Predictions of a model fitted to DFT for real and hypothetical materials.

Al host with S solute at T = 850 K / ML-r2SCAN meta-GGA / GB segregation free energy: -1.02 eV
Ni host with Be solute at T = 450 K / ML-r2SCAN meta-GGA / GB segregation free energy: -0.39 eV